Predictions of a model fitted to DFT for materials that may not exist (not calculations)

1. TaTi15Pb16O48 (space group I4mm): ML-HSE06 estimated band gap 0.33 eV
2. Rb3CaBa2Cu2 (space group Imm2): ML-r2SCAN energy of formation 0.08 eV per atom
3. WAs2Se7 (space group R-3m): ML-r²SCAN+rVV10 energy of formation -0.07 eV per atom
4. CaPr2O4 (space group Pnma), neutral O vacancy, O-rich: ML-r2SCAN defect formation energy 6.44 eV
5. palladium selenate (11-1) (space group C2/c), from the bulk band edges: ML-HSE06 ionization potential 8.16 eV
6. Ca6GeN2Se (space group Pmn21), temperature: 300: ML-r2SCAN mean lattice thermal conductivity with one isotope of each element at 300 K by the Boltzmann equation in r2SCAN 2.01 W/(m K)
7. BaCaV4N8 (space group P-31m): ML-r2SCAN mean electron mass 2.03 electron masses
8. Mo4O11 (space group Pc), (11-1) surface: ML-r2SCAN ionization potential 6.42 eV
9. AlxGa1−xP (x = 0.6875)/aluminum phosphide interface, pseudomorphic on Ge(110): ML-HSE06 + spin-orbit coupling (remark: this method failed a lab check) hole barrier from the first layer into the second 0.19 eV
10. amorphous Ti0.52Si0.48OxNy (N/(N+O) = 0.32): an ML model of a learned potential density 3.45 g/cm³
11. Rh9In3Zr9Hf (space group P321): ML-r2SCAN bulk modulus 155 GPa
12. ZrK2Ge2O7 (space group P-1): ML-r2SCAN (remark: without LO-TO splitting) top optical phonon 897 cm⁻¹
13. I-43d Bi4Ge3O12(100) on C2/c Nb2O5(111): ML-r²SCAN+rVV10 with HSE06 band edges valence offset (film less substrate) 0.49 eV
14. I41/amd ZrSiO4(110) on Pnma Sn2S3(001): ML-r²SCAN+rVV10 with HSE06 band edges valence offset (film less substrate) -3.69 eV
15. PbHfO3/SrZrO3 on SrZr0.75Ge0.25O3(001): an ML model of a dielectric-dependent hybrid + spin-orbit coupling (remark: this method failed a lab check) electron barrier from the first layer into the second 1.33 eV
16. Ag2HfSe2Te (space group Cmc21): ML-r²SCAN+rVV10 bulk modulus 43.6 GPa